ML estimates for materials that may not exist:

[ML-r2SCAN+rVV10] single-layer Sb2Te3 on an As(0001) electrode: work per unit area to rigidly separate the interface = 0.29 J m⁻²
[ML-r2SCAN+rVV10] single-layer arsenene on a Zr(0001) electrode: work per unit area to rigidly separate the interface = 4.05 J m⁻²
[ML-r2SCAN+rVV10] monolayer PtSe2 on Rh(100): work per unit area to rigidly separate the interface = 1.95 J m⁻²
[ML-r2SCAN+rVV10] monolayer InSe on Ni(100): work per unit area to rigidly separate the interface = 1.88 J m⁻²
[ML-r2SCAN+rVV10] monolayer PtSe2 on 1T-TaSe2: work per unit area to rigidly separate the interface = 0.29 J m⁻²
[ML-r2SCAN+rVV10] single-layer GaS on an Y(0001) electrode: work per unit area to rigidly separate the interface = 5.50 J m⁻²
[ML-r2SCAN+rVV10] single-layer WS2 on an Os(10-10) electrode: work per unit area to rigidly separate the interface = 1.58 J m⁻²
[ML-r2SCAN+rVV10] single-layer GaS on a Nb(110) electrode: work per unit area to rigidly separate the interface = 4.65 J m⁻²
[ML-r2SCAN+rVV10] single-layer MoSSe (S side down) on a Ti2CCl2 electrode: work per unit area to rigidly separate the interface = 0.30 J m⁻²
[ML-r2SCAN+rVV10] single-layer SnSe2 on an Ag(110) electrode: work per unit area to rigidly separate the interface = 1.09 J m⁻²
[ML-r2SCAN+rVV10] single-layer MoSi2N4 on an Ag(111) electrode: work per unit area to rigidly separate the interface = 0.45 J m⁻²
[ML-r2SCAN+rVV10] monolayer Sb2Te3 on Zn(10-10): work per unit area to rigidly separate the interface = 0.45 J m⁻²
[ML-r2SCAN+rVV10] single-layer InSe on a Mo(110) electrode: work per unit area to rigidly separate the interface = 4.13 J m⁻²
[ML-r2SCAN+rVV10] single-layer SnS2 on an Al(110) electrode: work per unit area to rigidly separate the interface = 7.56 J m⁻²
[ML-r2SCAN+rVV10] monolayer WSe2 on VN(100): work per unit area to rigidly separate the interface = 0.53 J m⁻²
[ML-r2SCAN+rVV10] single-layer SnSe2 on a Ca2N electrode: work per unit area to rigidly separate the interface = 2.68 J m⁻²